{"formula": "YNbO4", "sg": "Cccm", "xc": "ML-r2SCAN shifted to the HSE06 gap", "predicted blueshift of the absorption onset from the bandgap [eV]": 0.436}
{"formula": "Bi2S5", "sg": "I4/m", "xc": "ML-r2SCAN+rVV10 shifted to the HSE06 gap", "predicted blueshift of the absorption onset from the bandgap [eV]": 0.301}
{"formula": "SrAs2Se4", "sg": "P21/c", "xc": "ML-r2SCAN+rVV10 shifted to the HSE06 gap", "predicted blueshift of the absorption onset from the bandgap [eV]": 0.199}
{"formula": "RhS(SH)", "sg": "Pmn21", "xc": "ML-r2SCAN shifted to the HSE06 gap", "predicted blueshift of the absorption onset from the bandgap [eV]": 0.362}
{"formula": "Ti2H18PbC21S2O6", "sg": "P-1", "xc": "ML-r2SCAN+rVV10 shifted to the HSE06 gap", "predicted blueshift of the absorption onset from the bandgap [eV]": 0.048}
{"formula": "LaMg3Sb3", "sg": "P63/mmc", "xc": "ML-r2SCAN+rVV10 shifted to the HSE06 gap", "predicted blueshift of the absorption onset from the bandgap [eV]": 0.884}
{"formula": "Ni6OF11", "sg": "Amm2", "xc": "ML-r2SCAN+U shifted to the HSE06 gap", "predicted blueshift of the absorption onset from the bandgap [eV]": 0.264}
{"formula": "Ca5Sb2OS", "sg": "P4/mmm", "xc": "ML-r2SCAN+rVV10 shifted to the HSE06 gap", "predicted blueshift of the absorption onset from the bandgap [eV]": 0.216}
{"formula": "Cs17Sn4Bi5P6", "sg": "I-4m2", "xc": "ML-r2SCAN+rVV10 shifted to the HSE06 gap", "predicted blueshift of the absorption onset from the bandgap [eV]": 0.174}
{"formula": "Mg3Ti2VN6", "sg": "P-1", "xc": "ML-r2SCAN shifted to the HSE06 gap", "predicted blueshift of the absorption onset from the bandgap [eV]": 0.213}
{"formula": "CrHgTe2As2S6", "sg": "Pm", "xc": "ML-r2SCAN+rVV10 shifted to the HSE06 gap", "predicted blueshift of the absorption onset from the bandgap [eV]": 0.201}
{"formula": "Y3AlS6", "sg": "Cmc21", "xc": "ML-r2SCAN+rVV10 shifted to the HSE06 gap", "predicted blueshift of the absorption onset from the bandgap [eV]": 0.280}